ML estimates for known or invented materials (not simulated directly):

Task: estimate the ML-r2SCAN+rVV10 result for RbSrVS4 (Pnma) (remark: without LO-TO splitting).
Answer: highest optical phonon frequency at Γ 513 cm⁻¹

Task: estimate the ML-PBEsol + spin-orbit coupling result for Nb3Rh2 (I4/mmm, #139).
Answer: resistivity ρ at 300 K 28.9 uOhm cm